{"formula": "monoclinic CsYGeS4", "sg": "P21", "xc": "ML-r2SCAN", "high-frequency dielectric constant ε∞ (r2SCAN)": 4.35}